Estimates for ideal, clean interfaces

Within ML-estimated r²SCAN+rVV10, I4/mmm NbGa3(001) covered by Pm-3m LiTl(100) is found to have a work of separation of 1.67 J/m².

Fm-3m VN(100) covered by Pm-3m HoHg(110) was studied in ML-estimated r²SCAN+rVV10, where its work of separation equals 2.21 J/m².

P42/mnm MgTa2O6(100) covered by Fm-3m ScN(100) was studied in ML-estimated r²SCAN+rVV10, where its work of separation equals 0.75 J/m².

P63/mmc Os(10-10) covered by P63/mmc TiSe(10-10) was studied in ML-estimated r²SCAN+rVV10, where its work of separation equals 3.24 J/m².

Within ML-estimated r²SCAN+rVV10, P-3m1 MgBe2N2(0001) covered by P63/mmc Co(10-10) (remark: this method failed a lab check: work of separation) is found to have a work of separation of 1.91 J/m².

Fd-3m Ti2C(110) covered by P4/mmm Ba2Nb5O9(001) was studied in ML-estimated r²SCAN+rVV10, where its work of separation equals 2.37 J/m².

Within ML-estimated r²SCAN+rVV10, P63/mcm Hf5Ge3(10-10) covered by Pm-3m VRh3(100) is found to have a work of separation of 4.95 J/m².

Within ML-estimated r²SCAN+rVV10, F-43m TiPtSn(110) covered by Fm-3m CoSi2(110) (remark: this method failed a lab check: work of separation) is found to have a work of separation of 3.13 J/m².

Within ML-estimated r²SCAN+rVV10, P-4m2 Si3Ge(110) [diamond structure (100)] on Cmc21 Bi2GeO5(100) is found to have a work of separation of 3.14 J/m².

Within ML-estimated r²SCAN+rVV10, Fm-3m LaN(100) covered by I4/mmm NbGa3(112) (remark: this method failed a lab check: work of separation) is found to have a work of separation of 1.87 J/m².

Within ML-estimated r²SCAN+rVV10, Cmcm ScSi(001) on F-43m BeS(100) (remark: this method failed a lab check: work of separation) is found to have a work of separation of 1.42 J/m².

Within ML-estimated r²SCAN+rVV10, P63/mmc RhTe(10-11) covered by P6/mmm NbB2(10-11) is found to have a work of separation of 2.41 J/m².

Within ML-estimated r²SCAN+rVV10, Cmce KO(010) covered by R-3m CuCrO2(1-102) is found to have a work of separation of 0.52 J/m².

P4/mmm CoPt(001) covered by P4/mmm MnPt(001) was studied in ML-estimated r²SCAN+rVV10, where its work of separation equals 4.61 J/m².

Within ML-estimated r²SCAN+rVV10, P3221 SiO2(01-11) covered by Pm-3m HoRh(110) (remark: this method failed a lab check: work of separation) is found to have a work of separation of 2.58 J/m².

Pnma ZrGe(001) on I4/mmm Ba2HfS4(110) was studied in ML-estimated r²SCAN+rVV10 (remark: this method failed a lab check: work of separation), where its work of separation equals 0.97 J/m².